{"compound": "RuGa2(001) (Fddd)/CsF(100) (Fm-3m) heterojunction", "method": "ML-r²SCAN+rVV10 with HSE06 band edges", "conduction band offset ΔEc (positive if lower in CsF) [eV]": -2.00}